Learned estimates of DFT results for materials that may not exist (not calculations)

With ML-r2SCAN+rVV10, we obtain for Co2TeBr2 (space group I-4m2) a hole mass (along c) of 4 m_e.

With ML-r²SCAN, we obtain for the calcium platinum oxide CaPtO3 (space group Pnma) a hole mass (along c) of 2.4 m_e.

Calculations on the strontium bismuth telluride SrBi2Te4 (space group Cmcm) with ML-r2SCAN+rVV10 yield a hole mass (along c) of 0.6 m_e.

Calculations on the calcium bromide CaBr2 (space group P-62m) with ML-r2SCAN+rVV10 yield a hole mass (along c) of 0.8 m_e.

With ML-r2SCAN+rVV10, we obtain for the calcium magnesium bismuth phosphide CaMg2BiP (space group P3m1) a hole mass (along c) of 1.5 m_e.

With ML-r²SCAN, we obtain for KNb3O6(SO3)2 (space group Pbcm) a hole mass (along c) of 4 m_e.

With ML-r2SCAN+rVV10, we obtain for CaUSn2S6 (space group R3) a hole mass (along c) of 1.8 m_e.

With ML-r2SCAN+rVV10, we obtain for the gallium sulfide Ga2S3 (space group Cmc2_1) a hole mass (along c) of 2.1 m_e.